Crystal; Space group; Theory; Cohesive energy [eV/atom]
Ru3Ga; P4mm; ML-r2SCAN; 5.51
Th2Tl4CdI14; P1; ML-r2SCAN+rVV10; 3.03
CuBaO2; R-3m; ML-r2SCAN+rVV10; 4.79
SrCu2ZrO6; P3m1; ML-r2SCAN; 5.28
Rb2SeF6; P-3m1; ML-r2SCAN; 3.46
Hf2RhAu6Se3; Amm2; ML-r2SCAN; 4.41
Ni5CoSe8; F-43m; ML-r2SCAN; 3.77
K5LiGe2O7; P21/c; ML-r2SCAN; 4.15
ScMgZn; P6_3/mmc; ML-r2SCAN; 2.61
Zn3MnTe4; P-3m1; ML-r2SCAN; 2.61
Ba2Ru2Ge2Sb; C2/m; ML-r2SCAN; 4.48
Hf7VO16; P1; ML-r2SCAN; 7.58